Within ML-r2SCAN+rVV10 with HSE06 band edges, P63/mmc Re(10-11) on I4/mmm Ca4As2O(001) (remark: this method failed a lab check) is found to have an electron injection barrier of 0.14 eV.
cubic NdB₆(111)/orthorhombic CsCuO(110) was studied in ML-r2SCAN+rVV10 with HSE06 band edges (remark: this method failed a lab check; 4f levels left out), where its electron injection barrier equals 1.55 eV.